Predictions of a model fitted to DFT for possibly hypothetical materials (not calculations).

Calculations on orthorhombic LiO4Rb2V (space group #36) with ML-hybrid DFT (HSE06) yield a clamped-ion dielectric permittivity ε(∞) of 2.66. With ML-r2SCAN with HSE06 band edges, we obtain for the Zr2Pd/c-BN(001) interface (remark: this method failed a lab check) an Ec − EF at the interface of 3.21 eV. With ML-DFT (r2SCAN), we obtain for SiO2/HfO2 (amorphous, dipole layer: Mo oxide) (remark: a learned potential made the glass; this method failed a lab check; the HfO2 is largely crystalline) a change in threshold voltage of -0.245 V. Calculations on In7CuAg23Au23 (space group P4/nmm) with ML-DFT (r2SCAN) yield a bare plasma frequency ωpl of 6.58 eV. Calculations on amorphous Ge0.15Si0.21Se0.4S0.24 with an ML model of a learned potential yield a mass density ρm of 2.97 g/cm^3. Calculations on SrAlH5 (space group Pna21) with ML-DFT (r2SCAN) yield an εs of 12.8. Calculations on a-SiO2/a-HfO2 (oxide layer: 75% Be + 25% Yb) with ML-DFT (r2SCAN) (remark: a learned potential made the glass; this method failed a lab check; the HfO2 is largely crystalline) yield a change in threshold voltage of -0.011 V. Calculations on TlPO3 (space group C2/m) with ML-DD-r2SCANH with spin-orbit coupling yield an estimated Eg of 5.56 eV.